ML-r2SCAN+rVV10 gives Cs<sub>2</sub>ZrI<sub>2</sub>Br<sub>4</sub> in C2/m, #12 a m<sub>h</sub> of 1.54 m_e.
ML-r2SCAN+rVV10 predicts that CaMg<sub>14</sub>TiO<sub>16</sub> in P-1, #2 has a m<sub>h</sub> of 25.2 m_e.
ML-r2SCAN+rVV10 gives C<sub>24</sub>H<sub>32</sub>CoN<sub>10</sub>O<sub>10</sub> in P-1, #2 a m<sub>h</sub> of 27.6 m_e.
ML-r2SCAN+U gives ZnSb3O5F in Cc a m<sub>h</sub> of 3.5 m_e.
ML-r²SCAN gives BaLaZnRuO6 in I-4 a m<sub>h</sub> of 4.0 m_e.
ML-r2SCAN+U predicts that Cs2NpPoBr5 in P-31m has a m<sub>h</sub> of 5.5 m_e.
ML-r²SCAN predicts that CeTiPd<sub>4</sub>O<sub>12</sub> in P-3m1, #164 has a m<sub>h</sub> of 4.1 m_e.
ML-r²SCAN predicts that AgAsP in P21 has a m<sub>h</sub> of 0.49 m_e.
ML-r2SCAN+U+rVV10 gives GaFe3SBr8Cl7 in P-1 a m<sub>h</sub> of 9.2 m_e.
ML-r2SCAN+rVV10, without spin-orbit coupling, averaged at 300 K, over all directions gives K<sub>2</sub>BeS<sub>2</sub> in P-1, #2 an average hole effective mass of 3.9 m_e.
ML-r²SCAN gives Ra<sub>3</sub>Hf<sub>2</sub>O<sub>7</sub> in I4/mmm, #139 a m<sub>h</sub> of 2.92 m_e.
ML-r2SCAN+rVV10 predicts that RbAcSeS in R3m, #160 has a m<sub>h</sub> of 1.66 m_e.